Estimates from a network trained on simulations.

When Ru on Mo's site in MoAlBiTe (space group R3m) is calculated with ML-r²SCAN+rVV10 with HSE06 band edges (remark: further charges may be stable), the donor ionization energy (0/+) is 0.50 eV.
We ran ML-HSE06 on Ti on Al's site in AlIrSe3 (space group R3m) (remark: further charges may be stable) and found that its donor ionization energy (0/+) is 1.26 eV.
When a Sr dopant on an Ag site (SrAg) in fischesserite (Ag₃AuSe₂) is calculated with ML-DD-RSH-CAM (remark: further charges may be stable), the donor ionization energy (0/+) is 0.00 eV.
We ran ML-r²SCAN with HSE06 band edges on a C-on-Y antisite defect (CY) in ZnY₂CN₄ (space group I-42m, #121) (remark: further charges may be stable) and found that its donor ionization energy (0/+) is 1.60 eV.
When an Al dopant on a Zn site (AlZn) in ZnGeN₂ (space group Pna2₁, #33) is calculated with ML-HSE06 (remark: further charges may be stable), the donor ionization energy (0/+) is 0.01 eV.
We ran ML-HSE06 on a C-on-N antisite defect (CN) in C₉H₆N₂S (space group P-1, #2) (remark: further charges may be stable) and found that its donor ionization energy (0/+) is 3.19 eV.
When F on O's site in MgZn2O3 (space group Immm) is calculated with ML-HSE06 (remark: further charges may be stable), the donor ionization energy (0/+) is 0.00 eV.
When an O vacancy (VO) in Sc₃O₄Br (space group Cmcm, #63) is calculated with ML-HSE06 (remark: further charges may be stable), the donor ionization energy (0/+) is 1.76 eV.